Estimates for ideal, clean interfaces

When P6_3/m Ti3Se4(10-10) on P6/mmm BaAg5(10-10) is calculated with ML-r2SCAN+rVV10, the work of separation is 1.15 J/m².

When C2/m CuAl(001) on Fm-3m BaS(100) is calculated with ML-r2SCAN+rVV10 (remark: this method failed a lab check: work of separation), the work of separation is 1.01 J/m².

We ran ML-r2SCAN+rVV10 on Fm-3m actinium(111) on Pm-3m Ti3InN(100) and found that its work of separation is 2.02 J/m².

When Fm-3m rubidium iodide (110) on Fm-3m rubidium hexachloroplumbate (100) is calculated with ML-r2SCAN+rVV10, the work of separation is 0.23 J/m².

We ran ML-r2SCAN+rVV10 on Pm-3m Ni3Si(100) on Pbam Pb3O4(100) (remark: this method failed a lab check: work of separation) and found that its work of separation is 2.39 J/m².

When Fm-3m calcium oxide (100) on P4/nmm lanthanum oxyfluoride (001) is calculated with ML-r2SCAN+rVV10, the work of separation is 0.63 J/m².

We ran ML-r2SCAN+rVV10 on R-3m diyttrium carbide (0001) on P6_3/mmc copper(II) sulfide (0001) and found that its work of separation is 5.17 J/m².

When Pm-3n V3Sb(100) on C2/m TaTe2(20-1) is calculated with ML-r2SCAN+rVV10, the work of separation is 1.62 J/m².

When I4_1/amd tungsten monoboride (001) on P-3m1 dititanium oxide (0001) is calculated with ML-r2SCAN+rVV10, the work of separation is 5.5 J/m².

We ran ML-r2SCAN+rVV10 on the cerium(001)–titanium monosilicide (001) (FeB structure) interface (remark: this method has passed no lab check, and failed one on pairs that react) and found that its work of separation is 2.71 J/m².

When P6_3/mmc scandium monotelluride (10-10) on R-3m RbSmS2(0001) is calculated with ML-r2SCAN+rVV10 (remark: this method failed a lab check: work of separation), the work of separation is 0.28 J/m².

We ran ML-r2SCAN+rVV10 on Cmcm NaAlF4(010) on Cmcm MgTi2O5(001) and found that its work of separation is 0.77 J/m².

When R-3m Ba3P2O8(0001) on C2/c Ta2O5(100) is calculated with ML-r2SCAN+rVV10, the work of separation is 0.47 J/m².

When P6/mmm ThNi2(0001) on Pm-3n Mo3Ge(100) is calculated with ML-r2SCAN+rVV10, the work of separation is 4.9 J/m².

We ran ML-r2SCAN+rVV10 on Pnma nickel monosilicide (111) on Cmc2_1 molybdenum diphosphide (021) and found that its work of separation is 2.68 J/m².

When Pm-3m LaPb3(100) on Pm-3m neodymium hexaboride (111) is calculated with ML-r2SCAN+rVV10, the work of separation is 1.32 J/m².

When Fm-3m lithium chloride (100) on Pbca hafnium oxide (001) is calculated with ML-r2SCAN+rVV10, the work of separation is 0.85 J/m².

When P6_3/mmc Ti2AlN(0001) on P-31m ditantalum nitride (10-10) is calculated with ML-r2SCAN+rVV10, the work of separation is 4.45 J/m².

When Pnma nickel germanide (101) on P6_3/mmc terbium(10-10) is calculated with ML-r2SCAN+rVV10, the work of separation is 3.39 J/m².

We ran ML-r2SCAN+rVV10 on I4_1/amd yttrium disilicide (103) on Fm-3m diiridium phosphide (100) and found that its work of separation is 5.63 J/m².

When Cmcm CaTi2O4(001) on P2_13 ruthenium monosilicide (100) is calculated with ML-r2SCAN+rVV10 (remark: this method failed a lab check: work of separation), the work of separation is 2.09 J/m².

We ran ML-r2SCAN+rVV10 on P-3m1 tantalum hemicarbide (0001) on R32 nickel subsulfide (10-11) and found that its work of separation is 3.6 J/m².

We ran ML-r2SCAN+rVV10 on P4/mbm Mo3B2(110) on Pnma titanium monoboride (210) and found that its work of separation is 5.37 J/m².

When P-3m1 platinum ditelluride (0001) on I4_1/a strontium tungstate (101) is calculated with ML-r2SCAN+rVV10 (remark: this method failed a lab check: work of separation), the work of separation is 0.33 J/m².

We ran ML-r2SCAN+rVV10 on R-3c titanium(III) oxide (01-12) on Pnma dicalcium stannide (001) (remark: this method failed a lab check: work of separation) and found that its work of separation is 1.35 J/m².

We ran ML-r2SCAN+rVV10 on Cmcm niobium monoboride (001) on Fm-3m cobalt disilicide (110) and found that its work of separation is 3.8 J/m².

When Fm-3m palladium(110) on Pnma gadolinium scandate (100) is calculated with ML-r2SCAN+rVV10 (remark: this method failed a lab check: work of separation), the work of separation is 1.95 J/m².

We ran ML-r2SCAN+rVV10 on Pm-3m YAg(110) on F-43m GaN(110) (remark: this method failed a lab check: work of separation) and found that its work of separation is 2.36 J/m².

We ran ML-r2SCAN+rVV10 on Pm-3n trimolybdenum silicide (110) on Pbca zinc monoantimonide (010) (remark: this method failed a lab check: work of separation) and found that its work of separation is 3.2 J/m².

We ran ML-r2SCAN+rVV10 on R-3c LaCuO3(11-20) on Pnma gadolinium scandate (100) (remark: this method failed a lab check: work of separation) and found that its work of separation is 3.19 J/m².

When R32 Ni3S2(10-11) on I4/mcm Cr5B3(101) is calculated with ML-r2SCAN+rVV10, the work of separation is 3.35 J/m².

We ran ML-r2SCAN+rVV10 on Im-3m potassium(110) on P6_222 chromium disilicide (10-10) (remark: this method failed a lab check: work of separation) and found that its work of separation is 1.04 J/m².